Predictions of a model fitted to DFT for real and hypothetical materials (not calculations)

Calculations on Ga2Ag6GeB (C2/m) with ML-r2SCAN yield an imaginary part of the interband dielectric function at 5 eV of 4.46.